Estimated by a model fitted to DFT

Q: What does surrogate HSE06 give for the tin-sodium pair (Sn_{Si}–Na_{Si}) in β-trisilicon tetranitride?
A: The complex binding energy (positive if bound) for Fermi level at the valence band maximum is 0.39 eV.

Task: estimate the estimated HSE06 result for the copper-cobalt pair (Cu_{i}–Co_{i}) in elemental silicon (remark: shallow levels aren't counted).
Answer: transition level ε(+/0) measured from the VBM 0.74 eV

Q: What does ML-estimated HSE06 give for B on In's site next to Si on P's site in zinc-blende InP (F-43m)?
A: The complex binding energy (positive if bound) for neutral defects is 0.33 eV.

Task: estimate the ML-estimated r2SCAN result for diffusion of interstitial chromium in bulk 2H-tungsten(IV) selenide (P63/mmc) (q = +2).
Answer: migration barrier 1.1 eV

Task: estimate the ML-r2SCAN result for As migration by the interstitial mechanism in LiTaO3 (R3c) (rhombohedral, charge +5).
Answer: migration barrier 3.11 eV

Task: estimate the estimated HSE06 result for the indium-copper pair (In_{Al}–Cu_{Al}) in θ-aluminum(III) oxide (C2/m).
Answer: complex binding energy (positive if bound) for Fermi level at the conduction band minimum 0.09 eV

Q: What does ML-HSE06 give for S on N's site next to interstitial Cu in wurtzite GaN (P63mc) (remark: shallow levels aren't counted)?
A: The transition level ε(2+/0) measured from the VBM is 2.57 eV.

Q: What does ML-predicted HSE06 give for the tungsten-molybdenum pair (W_{In}–Mo_{In}) in bixbyite diindium trioxide (Ia-3)?
A: The complex binding energy (positive if bound) for neutral defects is -0.29 eV.

Q: What does ML-predicted HSE06 give for the iron-zirconium pair (Fe_{i}–Zr_{Cd}) in cadmium(II) telluride?
A: The complex binding energy (positive if bound) for (Zr_{Cd}–Fe_{i}) (q = +2) formed from Zr_{Cd} (q = +2) + Fe_{i} (q = 0) is 0.14 eV.

Q: What does ML-predicted HSE06 give for the rhenium-hafnium pair (Re_{Ga}–Hf_{Ga}) in gallium monoarsenide?
A: The complex binding energy (positive if bound) for neutral defects is 0.54 eV.

Task: estimate the surrogate HSE06 result for the phosphorus-fluorine pair (P_{C}–F_{Si}) in beta-carborundum.
Answer: complex binding energy (positive if bound) for (F_{Si}–P_{C}) (q = +1) formed from F_{Si} (q = 0) + P_{C} (q = +1) 1.93 eV

Task: estimate the ML-estimated HSE06 result for the phosphorus-carbon pair (P_{O}–C_{O}) in beta-gallium sesquioxide (C2/m).
Answer: complex binding energy (positive if bound) for Fermi level at the conduction band minimum 0.91 eV